ZrPdAl5 (P4/mmm)
functional: ML-DFT-r2SCAN
plasma energy: 5.1 eV

V4MgMn3O12 (P-1, No. 2)
functional: ML-r2SCAN+U and HSE06
ε(0): 25

amorphous SiO2 covered by largely disordered La
functional: ML-DFT-r2SCAN
remark: a learned potential made the glass; this method failed a lab check
effective metal work function: 3.1 eV

Pt(001) on TaC(001) (rock salt structure)
functional: ML-r2SCAN+rVV10
remark: this method failed a lab check
W_sep: 3.7 J m⁻²

non-crystalline Si0.81Y0.19O1.339N0.378
functional: ML-DFT-r2SCAN
remark: a learned potential made the glass
static relative permittivity: 7.4

non-crystalline Ga31Ti8Ge31S30
functional: ML-r2SCAN+rVV10
remark: a learned potential made the glass
elastic modulus (E): 73 GPa

In0.375Ga0.625As/AlAs0.5Sb0.5 on In0.5Al0.5As(001)
functional: ML-HSE06+SOC
remark: this method failed a lab check
band offset VBM(In0.375Ga0.625As) − VBM(AlAs0.5Sb0.5): 0.1 eV

La3Si7Pd2(0001) surface (R-3m, No. 166)
functional: ML-DFT-r2SCAN
work function φ: 3.2 eV

CsPrP4O12 (P21, No. 4)
functional: ML-DFT-r2SCAN
incompressibility: 46 GPa

Sr5YMg2Ag2 (P4/mmm, No. 123)
functional: ML-DFT-r2SCAN
incompressibility: 24 GPa

non-crystalline 89Al2O3·11Na2O
functional: ML-r2SCAN with HSE06's shift
remark: a learned potential made the glass; this method failed a lab check
estimated band gap energy by the Tauc method: 5.4 eV

Pd6RhS5 (Immm)
functional: ML-DFT-r2SCAN
plasma energy: 2.4 eV